Estimates, from a fitted model

Columns: ML-estimated band-gap energy [electron-volts]; ML-estimated thermal conductivity k [W/(cm K)]; ML-estimated formation enthalpy [eV atom⁻¹]
Ga1.76Sn0.24O3 = 4.73 0.059 -2.18
Sn0.1Ca0.9Se = 2.99 0.023 -2.08
Cu0.5GePb1.225Mn0.525S4 = 1.65 0.0077 -0.56
KTa3C5O18 = 4.07 0.029 -2.14
monoclinic MgAs2PSe (C2/m) = 1.54 0.029 -0.55
La1.5Pr0.5Ti4O11 = 3.41 0.017 -3.50
NaSn2Cd3O6 = 2.42 0.017 -1.47
ZnS0.81Se0.19 = 3.28 0.072 -1.02
P-3m1 CsNb3S2O12 = 3.44 0.018 -2.26
In2GaBiTe6 = 0.66 0.0053 -0.35
GaAlTeO6 = 4.36 0.17 -2.13
CaGa2SiSe6 = 2.79 0.0079 -1.02
I-42m CdGa2SiAs4 = 1.44 0.050 -0.30
Bi2SeCl2O11 = 4.30 0.010 -0.57
RbTb(TeO3)2 = 3.53 0.012 -2.04
Rb3V2PSe11 = 1.27 0.0064 -0.75
Cs2As8S3 = 1.66 0.009 -0.42
KSnGeH4 = 2.75 0.015 -0.08
CuAsS2 = 1.63 0.018 -0.27
Mn0.9Mg0.1In2PbS5 = 1.53 0.009 -0.76
Gd2(CO3)3 = 6.35 0.030 -2.49
monoclinic AsH5O4 (P21/c) = 5.57 0.016 -1.07
KSiPO4 = 7.13 0.023 -2.74
Cu3NiP4O12 = 2.88 0.022 -1.94
SbHS = 1.98 0.021 -0.08
Zr0.9Ti0.1S3 = 1.81 0.040 -1.56
RhBr3 = 1.50 0.020 -0.59
Rb2FeGe3Se8 = 1.82 0.0075 -0.66
Ba2.97Sr0.03AlSb3 = 0.80 0.0079 -1.05
RbNbS2O7 = 3.77 0.016 -1.98
MgAlGaS4 = 3.75 0.021 -1.31
Sr9Gd2Co6SO20 = 2.20 0.019 -2.60